# Predictions of a model fitted to DFT for possibly hypothetical materials

AgMgGaF6 (space group P-31c)
functional: ML-r2SCAN
density ρ: 4.4 g/cm3

GaTi2SbO8 (space group Immm, No. 71)
functional: ML-r2SCAN
density ρ: 5.4 g/cm3

Zr32H28I2N8O2 (space group P-1, No. 2)
functional: ML-r²SCAN+rVV10
density ρ: 6.4 g/cm3

Sc3Zn3Se (space group Fd-3m, No. 227)
functional: ML-r2SCAN
density ρ: 5.3 g/cm3